* Ga2AsP(001) contacted by SrVO3: ML-DFT-r2SCAN interface energy -0.2 J/m²
* GaP(100) contacted by ScPt: ML-DFT-r2SCAN interface energy 0.3 J/m²
* MoN on InP(001): ML-DFT-r2SCAN interface energy -2.3 J/m²
* GaN(000-1) contacted by ScAs: ML-DFT-r2SCAN interface energy 1.1 J/m²
* Hf5Si3 on c-BN(110): ML-DFT-r2SCAN interface energy 3.2 J/m²
* ScZn on AlGaSb2(110): ML-DFT-r2SCAN interface energy -0.1 J/m²
* c-BN(001) contacted by Hf3Rh5: ML-DFT-r2SCAN interface energy 3.7 J/m²
* β-Ga2O3(010) contacted by NbCr2: ML-DFT-r2SCAN interface energy 0.5 J/m²
* Ge(111) contacted by TaV2: ML-DFT-r2SCAN interface energy 0.2 J/m²
* V3Si on CdS(000-1): ML-DFT-r2SCAN interface energy 0.2 J/m²
* Sc5Si3 on GaN(0001): ML-DFT-r2SCAN interface energy -0.6 J/m²
* Os on Ga2AsP(110): ML-DFT-r2SCAN interface energy 1.8 J/m²
* AlAs(110) contacted by Y3Si5: ML-DFT-r2SCAN interface energy 0.1 J/m²
* Ge(111) contacted by CoAl: ML-DFT-r2SCAN interface energy 1.2 J/m²
* TiH2 on H-terminated diamond(111): ML-DFT-r2SCAN interface energy 0.6 J/m²
* BAs(001) contacted by IrGe: ML-DFT-r2SCAN interface energy 0.8 J/m²
* Ge(110) contacted by ZrZn2: ML-DFT-r2SCAN interface energy 0.3 J/m²
* AlGaN2(000-1) contacted by SrGe: ML-DFT-r2SCAN interface energy 1.4 J/m²
* CdS(0001) contacted by Pt3Pb: ML-DFT-r2SCAN interface energy 0.4 J/m²
* AuGa2 on BP(110): ML-DFT-r2SCAN interface energy 1.5 J/m²
* ErSb on O-terminated diamond(110): ML-DFT-r2SCAN interface energy -2.5 J/m²
* 4H-SiC(0001) contacted by YCu2: ML-DFT-r2SCAN interface energy 1.2 J/m²
* CdZnTe2(110) contacted by PtSb: ML-DFT-r2SCAN interface energy 0.6 J/m²
* Si(111) contacted by TiAl: ML-DFT-r2SCAN interface energy 0.3 J/m²